Crystal; Space group; System; Theory; Remark; Result
Ba2Au4Ga3Si; P-4m2; -; ML-r2SCAN meta-GGA; -; reflectance (λ = 650 nm) 64.6 %
BaMg4AlF13; C2/c; -; ML-r2SCAN meta-GGA; -; 44 component of the elastic stiffness tensor in Voigt notation 45.3 GPa
CsCrS2; R-3m; -; ML-r2SCAN shifted to the HSE06 gap; -; long-wavelength limit of the optical refractive index n_∞ 2.50
InSiO3; P-31m; nitrogen-for-oxygen substitution; ML-DD-RSH-CAM; further charges may be stable; (−/0) charge transition level below the CBM 2.69 eV
Sr22Mn3Sb8Te10O3; P-1; -; ML-r2SCAN shifted to the HSE06 gap; -; direct absorption coefficient at 589 nm 3.2 per μm
Rb3Y3ZrSe8; R-3m; -; ML-r2SCAN+rVV10; -; effective electron mass in the c direction 1.35 m₀
AlxGa1−xAs (x = 0.5625)/GaP interface grown on GaAs(001); -; -; ML-HSE06 with spin–orbit coupling; -; estimated energy gap of Al0.5625Ga0.4375As 1.96 eV
Sr5In4Te4S7; Imm2; evaluated at temperature T = 300 K; ML-r2SCAN+rVV10; -; median phonon scattering time for heat-carrying modes 10.3 ps